Formula & Space group & Functional & Result \\
\hline
Au3Sn4Hf4 & I-43m & ML-r2SCAN & real permittivity ε′ at 633 nm 8.9 \\
PtNBr & R-3m & ML-r2SCAN+rVV10 shifted to the HSE06 gap & refractive index at 589 nm (E ⊥ c) 3.56 \\